Estimates, from a fitted model

For each compound: ML-estimated high-frequency dielectric constant; ML-estimated θ_D [K]; ML-estimated enthalpy of formation [eV per atom]; ML-estimated band gap [eV]; ML-estimated static relative permittivity
Al0.74In0.26N | 4.6 690 -1.2 3.92 9.8
Ba0.6Ca1.4AlBrN2 | 4.4 350 -1.6 3.33 12.4
Sr10La3ZrRh3O21 | 4.4 410 -2.9 2.49 15.7
ZnB2Se4 | 6.6 320 -0.44 3.06 8.7
Na4Mg3Se5 | 4.2 280 -1.4 3.21 9.5
Sr3B2As4 | 7.2 240 -0.74 1.45 12.7
Cd0.02Zn0.98SnSb2 | 16 240 -0.10 0.35 17.1
Y6Rb2CdGe3S17 | 5.2 270 -1.6 2.71 12.1